Surrogate-model predictions

orthorhombic Bi2TeO6(010) covered by fcc Cu(111) by ML-r2SCAN+rVV10 (remark: this method failed a lab check: work of separation) => ideal work of separation 1.64 J m-2
tetragonal Ca2ZnN2(001) covered by tetragonal PaAs2(001) by ML-r2SCAN+rVV10 (remark: this method failed a lab check: work of separation) => ideal work of separation 0.63 J m-2
fluorite-type PtIn2(111) covered by Heusler Co2MnGe(110) by ML-r2SCAN+rVV10 => ideal work of separation 2.16 J m-2
Pm-3m ThRh3(110) on Fm-3m Fe3Al(110) by ML-r2SCAN+rVV10 => ideal work of separation 5.04 J m-2
monoclinic PbTi3O7(001) covered by marcasite-type CuSe2(010) by ML-r2SCAN+rVV10 (remark: this method failed a lab check: work of separation) => ideal work of separation 0.31 J m-2
cubic Ta3Al2C(100) covered by cubic LaTe(100) by ML-r2SCAN+rVV10 => ideal work of separation 1.88 J m-2
P21/m HfTe3(001) on I4/mmm TaNi2(110) by ML-r2SCAN+rVV10 => ideal work of separation 1.8 J m-2
P-6m2 GaSe(0001) on F-43m AlP(111)A by ML-r2SCAN+rVV10 => ideal work of separation 0.4 J m-2
orthorhombic BaCu2Se2(100) covered by rhombohedral Bi2Se3(0001) by ML-r2SCAN+rVV10 => ideal work of separation 0.54 J m-2
W(110)/OsB2(210) by ML-r2SCAN+rVV10 (remark: this method has passed no lab check, and failed one on pairs that react) => ideal work of separation 4.72 J m-2
hexagonal YGa2(10-11) covered by monoclinic Ir4Si5(100) by ML-r2SCAN+rVV10 => ideal work of separation 2.32 J m-2
cubic SrO(100) covered by TaN(10-10) [P-62m] by ML-r2SCAN+rVV10 (remark: this method failed a lab check: work of separation) => ideal work of separation 1.9 J m-2
rock-salt ThSe(100) covered by tetragonal Mo3B2(110) by ML-r2SCAN+rVV10 => ideal work of separation 3.01 J m-2
cubic C(110) covered by rhombohedral Ga2O3(01-12) by ML-r2SCAN+rVV10 => ideal work of separation 2.28 J m-2
orthorhombic Ag2BaSnSe4(001) covered by cubic Mo3Ga(110) by ML-r2SCAN+rVV10 (remark: this method failed a lab check: work of separation) => ideal work of separation 2.62 J m-2
W(110)/PtSi(210) by ML-r2SCAN+rVV10 (remark: this method has passed no lab check, and failed one on pairs that react) => ideal work of separation 3.78 J m-2
tetragonal LaCuOSe(100) covered by β-Mo2N(001) by ML-r2SCAN+rVV10 (remark: this method failed a lab check: work of separation) => ideal work of separation 1.46 J m-2
Co(0001) on MoB(112) (α-MoB structure) by ML-r2SCAN+rVV10 (remark: this method has passed no lab check, and failed one on pairs that react) => ideal work of separation 4.24 J m-2
α-Ga(001) covered by orthorhombic LaRh(001) by ML-r2SCAN+rVV10 => ideal work of separation 2.36 J m-2
perovskite YScO3(110) covered by orthorhombic AlGaN2(100) [wurtzite (11-20)] by ML-r2SCAN+rVV10 => ideal work of separation 2.72 J m-2
monoclinic BiSe2(100) covered by orthorhombic SrNbO3(010) by ML-r2SCAN+rVV10 (remark: this method failed a lab check: work of separation) => ideal work of separation 1.85 J m-2
β-BaCu4S3(010) covered by rutile IrO2(110) by ML-r2SCAN+rVV10 (remark: this method failed a lab check: work of separation) => ideal work of separation 1.04 J m-2
cubic CuI(110) covered by fcc Rh(100) by ML-r2SCAN+rVV10 (remark: this method failed a lab check: work of separation) => ideal work of separation 1.79 J m-2
tetragonal KrF2(101) covered by hexagonal Ti(0001) by ML-r2SCAN+rVV10 (remark: this method failed a lab check: work of separation) => ideal work of separation 10.24 J m-2